Output of a DFT surrogate for materials that may not exist

formula & case & method & dissolution energy from the elemental solute [eV] \\
\hline
face-centered cubic gold & isolated Ge impurity & ML-r2SCAN meta-GGA & 0.6 \\
bcc molybdenum & isolated Sn impurity & ML-r2SCAN meta-GGA & 0.6 \\